Estimates, from a fitted model

Columns: ML-estimated E_g [electronvolts]; ML-estimated thermal conductivity k [W/mK]; ML-estimated atomic volume [Å³]
GaN0.7As0.3 1.51, 17.4, 14.23
AgHg2GaS4 1.38, 0.63, 23.2
In0.6Ga0.4CuTe2 1.12, 3.50, 28.4
Al0.1Cd0.9Sb0.14Te0.86 1.31, 1.12, 32.7
Na0.08Li0.92TiCu3Te4 1.35, 1.91, 24.9
RbSbSe6 [P21/c] 1.59, 0.58, 30.3
LiInGe1.9Si0.1S6 3.08, 1.44, 22.5
Sn0.84Co0.16O2 3.21, 15.3, 11.46
Sr3Ag2(GeS4)2 2.68, 0.67, 23.2
BaSn2Bi4S9 0.98, 0.61, 25.7
HgRbSe3Tb 2.36, 0.67, 29.4
Ba9Hf3Sn1.94Si0.06Se19 1.66, 0.491, 30.0
F2 6.13, 2.33, 15.15
TbCu2Co5S11 0.32, 3.00, 16.02
KZn3MnSbO7 2.53, 2.47, 13.02
KMn2P5Pb2O19 1.96, 2.17, 13.25
La4FeS8 1.41, 1.37, 23.7
BrC4H8LiO2 5.51, 1.47, 9.86
VH8C4O3F2 3.34, 1.71, 9.32
NaScGe0.7Si0.3O4 5.48, 3.09, 12.29
Hf3O7Pd2S3 1.66, 5.3, 14.37
RbSnAsSe5 1.58, 0.61, 30.2
SnBr1.95Cl0.05 3.32, 0.65, 30.8
Ba2PN3 2.90, 2.80, 17.05
Ho0.63Y0.37FeO3 1.95, 3.82, 11.38
GaRbSe2 [I4/mcm] 2.72, 1.44, 29.8
AsH8N4Cl 4.90, 1.74, 10.30
CsNbVAlO7 3.07, 1.63, 15.67
HoAgMgP2 1.11, 2.13, 20.3
Na3Cu(FeO2)5 1.55, 4.37, 11.52
Ga1.65Cu0.57Se2.43 1.67, 3.74, 23.0
Sn0.85Na0.15Te 0.43, 1.44, 31.7